None of the values below was calculated or measured; each is a machine-learned estimate of what the named method would yield. Some random noise has been added.

The predicted binding energy (drop in energy from two distant neutral defects to one neutral pair) for a vacancy left by a missing O atom and substitutional Fe on the Zr site in adjacent positions in the monoclinic ZrO2 lattice, using ML-estimated HSE06, is 4.4 eV.
Result for the first-neighbour pair formed by one C atom in place of a host P atom and Ni substituting for In in zinc-blende InP, ML-estimated HSE06 level, defect-pair binding energy (all species neutral, positive for attraction): -0.5 eV.
In the case of the nearest-neighbour configuration of one F atom in place of a host O atom and Bi on the Ti sublattice in anatase TiO2 (remark: all defects neutral), the defect-pair binding energy from ML-estimated HSE06 is 1.61 eV.
The ML-estimated HSE06 functional places the neutral complex binding energy for the nearest-neighbour pair of one Br atom in place of a host O atom and substitutional Bi on the In site in In2O3 (Ia-3) at 0.2 eV.
ML-estimated HSE06 puts the pairwise binding energy for the nearest-neighbour pair of substitutional Sr on the Be site and the V_O defect in BeO (remark: all defects neutral) at 3.7 eV.
